Surrogate-model predictions for materials that may not exist:

ML-r2SCAN+rVV10 with HSE06 band edges run on GaSe monolayer contacted by NiSi₂(110) (remark: this method failed a lab check) finished: barrier height Φ_Bn = 1.3 eV
ML-r2SCAN+rVV10 with HSE06 band edges run on monolayer α-In2Se3 (tetrahedral In down) on Sb(0001) (remark: this method failed a lab check) finished: barrier height Φ_Bn = 0.4 eV
ML-r2SCAN+rVV10 with HSE06 band edges run on monolayer Bi2Se3 on Ir(110) (remark: this method failed a lab check) finished: barrier height Φ_Bn = -0.5 eV
ML-r2SCAN+rVV10 with HSE06 band edges run on monolayer Bi2Se3 on Nb2CS2 (remark: this method failed a lab check) finished: barrier height Φ_Bn = 0.2 eV
ML-r2SCAN+rVV10 with HSE06 band edges run on Sb₂Te₃ monolayer contacted by ZrTe₂ (remark: this method failed a lab check) finished: barrier height Φ_Bn = 0.4 eV
ML-r2SCAN+rVV10 with HSE06 band edges run on MoSe₂ monolayer contacted by VSe₂ (remark: this method failed a lab check) finished: barrier height Φ_Bn = 1.3 eV
ML-r2SCAN+rVV10 with HSE06 band edges run on SnO monolayer contacted by Fe(110) (remark: this method failed a lab check) finished: barrier height Φ_Bn = 1.7 eV
ML-r2SCAN+rVV10 with HSE06 band edges run on monolayer phosphorene on Ni(100) (remark: this method failed a lab check) finished: barrier height Φ_Bn = 0.5 eV